Machine-learning estimates for real and hypothetical materials:

1. Mg2NbWO6 (P1): ML-r²SCAN+U and HSE06 maximum longitudinal piezoelectric modulus e 1.12 C m⁻²
2. TeB2O3F2 (P31m): ML-r2SCAN maximum longitudinal piezoelectric modulus e 0.96 C m⁻²